# Machine-learning estimates for real and hypothetical materials (not first-principles results)

We ran ML-r²SCAN+rVV10 on tetragonal Nb₃Se₂ (#139) and found that its modulus of rigidity (G) is 46.1 GPa.

We ran ML-r²SCAN+rVV10 on the TaPt₂S₃ bilayer (remark: this method failed a lab check) and found that its ideal work of separation is 0.399 J m-2.

When the W(110)–ζ-Fe2N-structured V₂C(111) interface is calculated with ML-r²SCAN+rVV10 (remark: this method failed a lab check), the work of separation W_sep is 4.68 J m-2.

When amorphous Al54As42Mg4 oxynitride with 16% N is calculated with ML-r²SCAN (remark: a learned potential made the glass), the estimated bandgap with tail states is 3.03 eV.

When the ZrSiTe/1L PdS₂ contact is calculated with ML-r²SCAN+rVV10, the unrelaxed interfacial cleavage energy is 0.27 J m-2.

When the orthorhombic V₆Sr₈O₁₉(112) surface (#47) is calculated with ML-r²SCAN, the surface formation energy is 1.15 J m-2.

When MgTa2N4 (P-3m1) is calculated with ML-r²SCAN, averaged at 300 K, over all directions, the avg. m_h* is 0.98 m_0.

When amorphous Ge₀.₅₄Ta₀.₄₆O₂.₂₃ is calculated with ML-r²SCAN (remark: a learned potential made the glass), the ε(0) is 10.9.